Machine-learning estimates, not calculations

crystal & space group & system & theory & result \\
\hline
cubic carbon & Fd-3m & substitutional F dopant paired with interstitial O & ML-estimated HSE06 & complex binding energy (neutral defects, > 0 is attractive) 4.9 eV \\
monoclinic hafnium oxide & - & Li substitutional on Hf paired with a S substitutional on O & estimated HSE06 & complex binding energy (Li_Hf (q = -3) + S_O (q = 0) -> (Li_Hf–S_O) (q = -3), > 0 is attractive) 1.13 eV \\
sapphire (alumina) & - & As substitutional on O paired with a Li substitutional on Al & estimated HSE06 & complex binding energy (As_O (q = +1) + Li_Al (q = -2) -> (As_O–Li_Al) (q = -1), > 0 is attractive) 1.64 eV \\
2H-molybdenum disulfide & - & Na substitutional on Mo paired with a W substitutional on Mo & surrogate HSE06 & complex binding energy (E_F = E_v + E_g/2, > 0 is attractive) 0.08 eV \\
4H-silicon carbide & P6_3mc & Ti substitutional on Si paired with a Ti substitutional on Si & ML-HSE06 & complex binding energy (Ti_Si (q = -1) + Ti_Si (q = 0) -> (Ti_Si–Ti_Si) (q = -1), > 0 is attractive) 0.28 eV \\
alpha-quartz silica & - & Be substitutional on Si paired with a Zn substitutional on Si & ML-HSE06 & complex binding energy (Be_Si (q = -2) + Zn_Si (q = -2) -> (Be_Si–Zn_Si) (q = -4), > 0 is attractive) -2.63 eV \\
beta-Ga2O3 & C2/m & P on Ga's site next to interstitial Fe & surrogate HSE06 & complex binding energy (neutral defects, > 0 is attractive) 0.61 eV \\
β-Si3N4 & P63/m & I on N's site next to Zr on Si's site & ML-estimated HSE06 & complex binding energy (I_N (q = 0) + Zr_Si (q = 0) -> (I_N–Zr_Si) (q = 0), > 0 is attractive) 1.41 eV \\